KBiCl4 (P2); ML-r2SCAN+rVV10; bandgap calculated with spin–orbit coupling (SOC): 2.71 eV
Tl2Mn2NiCl8 (P-1); ML-r2SCAN+U+rVV10; estimated direct band gap: 2.49 eV
Zn3BC (R3m); ML-r2SCAN; net magnetization: 0.000 μB/atom
C12H17BrN3O6 (Fdd2); ML-r2SCAN+rVV10 shifted to the HSE06 gap; birefringence (λ = 589 nm): 0.35